# Values estimated by a neural network for known or invented materials (not calculations)

When orthorhombic LiPO3 (space group Cmce, no. 64) is calculated with ML-DFT-r2SCAN, the electronic permittivity by r2SCAN is 2.4.
We ran ML-DFT-r2SCAN on Ba5Sr4Ca15Au16 (space group P2) and found that its resistivity at 300 K is 72 μΩ cm.